A fitted model's guesses (not calculations):

Task: estimate the ML-r2SCAN meta-GGA result for Ga2SnGePt8Rh12 (space group P2/m).
Answer: elastic shear modulus 91 GPa

Task: estimate the ML-HSE06+SOC result for In0.6875Ga0.3125As/AlAs0.4375Sb0.5625 on InP(001) (remark: this method failed a lab check).
Answer: conduction band discontinuity ΔE_c (positive if higher in AlAs0.4375Sb0.5625) 1.0 eV

Q: What does ML-r2SCAN+rVV10 with HSE06 band edges give for the orthorhombic SiS2 (010)/tetragonal ThOTe (001) heterojunction?
A: The valence band discontinuity ΔE_v (positive if higher in SiS2) is -1.5 eV.

Task: estimate the ML-r2SCAN+rVV10 with HSE06 band edges result for a film of hexagonal Re (0001) on rhombohedral FeBO3 (10-14) (remark: this method failed a lab check).
Answer: n-type Schottky barrier height 1.1 eV